Surrogate-model predictions

rhombohedral lanthanum aluminum oxide (space group No. 167), N_O–As_Al complex; estimated HSE06; pairing energy for As_Al[2+] + N_O[4+] -> (As_Al-N_O)[6+] (positive = bound) -1.13 eV
cuprite (dicopper oxide), Hᵢ–Sb_Cu complex; surrogate HSE06; pairing energy for Fermi energy at the conduction band edge (positive = bound) 0.3 eV
wurtzite gallium(III) nitride, Naᵢ–Beᵢ complex; ML-predicted HSE06; pairing energy for Fermi energy at the conduction band edge (positive = bound) -0.13 eV
polar orthorhombic hafnium dioxide (space group No. 29), Niᵢ–Al_Hf complex; ML-HSE06; pairing energy for Al_Hf[1−] + Niᵢ[0] -> (Al_Hf-Niᵢ)[1−] (positive = bound) 0.72 eV
m-zirconium oxide, Mnᵢ–Hf_Zr complex; surrogate HSE06; pairing energy for Hf_Zr[0] + Mnᵢ[2+] -> (Hf_Zr-Mnᵢ)[2+] (positive = bound) 0.05 eV
w-aluminium nitride, Zr_Al–P_Al complex; ML-HSE06; pairing energy for P_Al[2+] + Zr_Al[1+] -> (P_Al-Zr_Al)[3+] (positive = bound) -0.9 eV
sapphire (aluminium oxide), Fᵢ–Clᵢ complex; ML-estimated HSE06; pairing energy for Clᵢ[1+] + Fᵢ[0] -> (Clᵢ-Fᵢ)[1+] (positive = bound) 1.04 eV
monoclinic indium gallium zinc oxide (InGaZnO₄) (space group No. 10), Oᵢ–S_O complex, an ordered alloy; ML-estimated HSE06; pairing energy for neutral pair from neutral constituents (positive = bound) 0.43 eV